Machine-learning estimates, not calculations

[ML-estimated r2SCAN+rVV10] SnWO₄(010)/Ba₃MgNb₂O₉(0001) interface: work of separation = 1.11 J/m²
[ML-estimated r2SCAN+rVV10] ZrSi₂(010)/SrMg(100) interface: work of separation = 2.45 J/m²
[ML-estimated r2SCAN+rVV10] R-3m SrCN2(01-12) on P4/nmm CaHCl(001): work of separation = 0.49 J/m²
[ML-estimated r2SCAN+rVV10] Pb(110)/Sr₃SiO₅(110) interface (remark: this method failed a lab check: work of separation): work of separation = 0.75 J/m²
[ML-estimated r2SCAN+rVV10] P4/mbm V3B2(201) on P63/mmc MnSb(10-10): work of separation = 3.05 J/m²
[ML-estimated r2SCAN+rVV10] ZrNi₃(0001)/Rh(100) interface: work of separation = 4.92 J/m²
[ML-estimated r2SCAN+rVV10] HfN(100)/monoclinic ZrO₂(111) interface (remark: this method failed a lab check: work of separation): work of separation = 1.88 J/m²
[ML-estimated r2SCAN+rVV10] hexagonal Co(101̄0)/WSi₂(101) interface: work of separation = 4.12 J/m²
[ML-estimated r2SCAN+rVV10] YB₄(100)/GaAs(111)A interface (remark: this method failed a lab check: work of separation): work of separation = 2.24 J/m²
[ML-estimated r2SCAN+rVV10] Cmcm InPO4(011) on Cmc21 Ge2ON2(110): work of separation = 1.47 J/m²
[ML-estimated r2SCAN+rVV10] Nb(110)/CsBr(110) interface (remark: this method failed a lab check: work of separation): work of separation = 0.47 J/m²
[ML-estimated r2SCAN+rVV10] rhombohedral Al₂O₃(0001)/CaMg₂Sb₂(0001) interface: work of separation = 2.36 J/m²
[ML-estimated r2SCAN+rVV10] P63/mmc Ta2GaC(0001) on I41/amd WB(001): work of separation = 5.78 J/m²
[ML-estimated r2SCAN+rVV10] ZrH₂(101)/Nb₅Te₄(110) interface: work of separation = 1.05 J/m²
[ML-estimated r2SCAN+rVV10] Mo₂N(100)/AlSb(111)A interface (remark: this method failed a lab check: work of separation): work of separation = 1.82 J/m²
[ML-estimated r2SCAN+rVV10] Pmc21 AlGaN2(100) [wurtzite (11-20)] on Pnma Sr2Sn(100): work of separation = 1.25 J/m²
[ML-estimated r2SCAN+rVV10] V₃Si(110)/Ni₃Sn₄(001) interface: work of separation = 3.5 J/m²
[ML-estimated r2SCAN+rVV10] HfSiS(001)/SrSiO₃(111̄) interface (remark: this method failed a lab check: work of separation): work of separation = 0.76 J/m²
[ML-estimated r2SCAN+rVV10] Fm-3m Al(100) on Pnma TiSi(210): work of separation = 2.18 J/m²
[ML-estimated r2SCAN+rVV10] LuIr₂(110)/cubic C(100) interface (remark: this method failed a lab check: work of separation): work of separation = 3.96 J/m²
[ML-estimated r2SCAN+rVV10] CsGeI₃(112̄0)/RbBr(110) interface: work of separation = 0.2 J/m²
[ML-estimated r2SCAN+rVV10] PdCu₃(110)/MoB(001) interface: work of separation = 3.4 J/m²
[ML-estimated r2SCAN+rVV10] Cu₁₅Si₄(100)/LaPb₃(100) interface: work of separation = 2.05 J/m²
[ML-estimated r2SCAN+rVV10] Al(110)/LaCu₂(0001) interface: work of separation = 2.68 J/m²